Learned estimates of DFT results (not calculations)

## ScLa2PdPt2Sn3 in Amm2
ML-HSE06 results
estimated bandgap: 0.00 eV

## Mg0.37Hf0.35Sn0.28O1.63 glass
ML-r²SCAN with HSE06's shift results
remark: a learned potential made the glass; this method failed a lab check
estimated E_Tauc: 4.10 eV

## WPt8 in I41/amd, (110) surface
ML-r²SCAN results
surface energy per unit area: 1.91 J m-2

## Na(110) on PbF2(110) (fluorite structure)
ML-r²SCAN+rVV10 with HSE06 band edges results
Ec − EF at the interface: 1.25 eV